# Approximate values from a learned model for possibly hypothetical materials (not first-principles results)

- B2 PrCd(100)/rhombohedral CuAlO2(01-12): ML-r²SCAN+rVV10 with HSE06 band edges (remark: this method failed a lab check; 4f levels left out) barrier height ΦBn 0.98 eV
- hexagonal YGa2(10-11)/cubic Ge(100): ML-r²SCAN+rVV10 with HSE06 band edges (remark: this method failed a lab check) barrier height ΦBn 0.57 eV
- Pm-3m TmTl(100) on Pm-3m PbTiO3(110): ML-r²SCAN+rVV10 with HSE06 band edges (remark: this method failed a lab check; 4f levels left out) barrier height ΦBn 0.18 eV
- hexagonal Ta4AlC3(0001)/double perovskite Ca3WO6(010): ML-r²SCAN+rVV10 with HSE06 band edges (remark: this method failed a lab check) barrier height ΦBn 0.33 eV
- monoclinic Ta2Te3(20-1)/SiO2(101) (P41212): ML-r²SCAN+rVV10 with HSE06 band edges (remark: this method failed a lab check) barrier height ΦBn 2.91 eV
- tetragonal Mo5Ge3(101)/monoclinic In2Ge2O7(110): ML-r²SCAN+rVV10 with HSE06 band edges (remark: this method failed a lab check) barrier height ΦBn 0.12 eV
- hexagonal Ti2AlC(0001)/orthorhombic Ba2ZnAs2(010): ML-r²SCAN+rVV10 with HSE06 band edges (remark: this method failed a lab check) barrier height ΦBn 0.08 eV
- cubic ZrN(100)/tetragonal AlInAs2(100) [zincblende (110)]: ML-r²SCAN+rVV10 with HSE06 band edges (remark: this method failed a lab check) barrier height ΦBn 0.78 eV
- TiSi2(001) (Fddd)/orthorhombic Sb2S3(100): ML-r²SCAN+rVV10 with HSE06 band edges (remark: this method failed a lab check) barrier height ΦBn 0.61 eV
- CaCu5-type ThIr5(10-10)/B1 NaH(100), coincidence cell 2: ML-r²SCAN+rVV10 with HSE06 band edges (remark: this method failed a lab check) barrier height ΦBn 1.98 eV
- orthorhombic TiGe2(010)/cubic Cs2PbCl6(100): ML-r²SCAN+rVV10 with HSE06 band edges (remark: this method failed a lab check) barrier height ΦBn 0.39 eV
- trigonal Sc2C(10-10)/SnSe(010) (Cmcm): ML-r²SCAN+rVV10 with HSE06 band edges (remark: this method failed a lab check) barrier height ΦBn -0.13 eV
- cubic VN(100)/mullite-type Bi2Al4O9(001), coincidence cell 2: ML-r²SCAN+rVV10 with HSE06 band edges (remark: this method failed a lab check) barrier height ΦBn 1.45 eV
- Fm-3m Ir(100) on Fm-3m LaP(100): ML-r²SCAN+rVV10 with HSE06 band edges (remark: this method failed a lab check) barrier height ΦBn -0.38 eV
- hexagonal WN(0001)/monoclinic Ta2O5(100): ML-r²SCAN+rVV10 with HSE06 band edges (remark: this method failed a lab check) barrier height ΦBn 0.89 eV
- P-3m1 Ti2O(0001) on P-3m1 CaO2H2(0001): ML-r²SCAN+rVV10 with HSE06 band edges (remark: this method failed a lab check) barrier height ΦBn 1.12 eV
- orthorhombic IrGe(001)/cubic BaO(100): ML-r²SCAN+rVV10 with HSE06 band edges (remark: this method failed a lab check) barrier height ΦBn 0.52 eV
- Fm-3m Au(111) on P-3m1 BaMg2Sb2(10-11): ML-r²SCAN+rVV10 with HSE06 band edges (remark: this method failed a lab check) barrier height ΦBn 0.63 eV
- hexagonal Ru(10-10)/monoclinic CaGa4O7(100): ML-r²SCAN+rVV10 with HSE06 band edges (remark: this method failed a lab check) barrier height ΦBn 1.39 eV
- I4/mmm VNi3(112) on P-3m1 SrZn2As2(0001), fit 2: ML-r²SCAN+rVV10 with HSE06 band edges (remark: this method failed a lab check) barrier height ΦBn 0.45 eV
- delafossite PtCoO2(0001)/rhombohedral Al2O3(01-12): ML-r²SCAN+rVV10 with HSE06 band edges (remark: this method failed a lab check) barrier height ΦBn 4.50 eV
- orthorhombic CaTi2O4(021)/trigonal SrZn2As2(10-11): ML-r²SCAN+rVV10 with HSE06 band edges (remark: this method failed a lab check) barrier height ΦBn 0.42 eV
- rutile-type RuO2(100)/trigonal HfSe2(0001): ML-r²SCAN+rVV10 with HSE06 band edges (remark: this method failed a lab check) barrier height ΦBn 0.77 eV
- cubic ScAl3(111)/orthorhombic Sb2S3(100): ML-r²SCAN+rVV10 with HSE06 band edges (remark: this method failed a lab check) barrier height ΦBn 0.53 eV